Estimates, from a fitted model

For each compound: ML-estimated fundamental gap [eV]; ML-estimated melting point [K]; ML-estimated thermal conductivity κ [W/(m K)]; ML-estimated bulk modulus [GPa]; ML-estimated atomic volume Ω [Å³]
Zn3P1.5V0.5O8 | 3.61, 1300, 2.36, 90, 11.86
Sb0.8Tb0.2SeI | 1.47, 810, 0.57, 22, 32.1
Ba0.2Sr0.8Si2H6O8 | 6.87, 870, 1.41, 48, 10.12
GaSb0.1As0.9 | 1.13, 1300, 13.8, 72, 23.2
In0.6Ga0.4P | 1.84, 1300, 14.1, 76, 23.2
LaInSSeO | 1.81, 1500, 1.73, 65, 21.9
Bi4N7 | 1.02, 910, 7.3, 76, 15.57
Gd0.99Eu0.01H3O3 | 5.72, 960, 3.16, 71, 8.95
Al3TiPrO8 | 3.40, 1900, 2.62, 160, 10.84
ZnPrO3 | 3.49, 1700, 2.99, 160, 12.19
Mo3Fe2H6O15 | 2.42, 870, 2.14, 46, 11.84
Ag9Cd2Ta3Se14 | 1.78, 1000, 0.427, 29, 26.4
Ge0.9Se0.1O2 | 4.68, 1200, 5.6, 77, 12.56
Zn4P2O9 | 5.44, 1400, 3.22, 73, 12.51
PbGaBr4 | 3.30, 550, 0.50, 15, 33.3
Fe(BO2)3 (space group C2) | 2.98, 1300, 12.4, 160, 8.65
BN0.03P0.97 | 1.98, 2200, 153, 170, 11.77
AsSe0.5S0.5I | 1.84, 550, 0.92, 16, 29.4
Ge1.48Ta0.52N3.03O0.12 | 2.97, 1700, 8.4, 130, 13.02
Ca2GeSe4 | 2.08, 1300, 1.48, 38, 27.6
Mo3Bi3RbAs2S16 | 1.40, 970, 0.86, 26, 24.0
CrBi3H9Br3 | 1.51, 480, 1.21, 17, 18.23
BiAsS4 | 1.49, 840, 1.11, 29, 23.7
Na0.2KVCu1.8S4 (space group Ama2) | 1.41, 1100, 1.46, 29, 22.2
Nb2Ag3BSe11 | 1.38, 930, 0.72, 28, 24.1
Ta5Gd6Yb3O26 | 4.10, 2300, 3.06, 160, 12.72
WC6O6 | 3.34, 710, 5.3, 19, 15.96
Mn2AsS3 | 2.02, 1200, 1.91, 45, 20.0
LiCd0.9Zn0.1P | 1.40, 1200, 3.70, 59, 18.51
HgNi3AsS6 | 1.16, 1100, 1.33, 59, 18.06
K4PdP2S2Se6 | 1.77, 840, 0.84, 18, 28.5
MoCaBa2S6 | 1.37, 1500, 0.90, 49, 25.2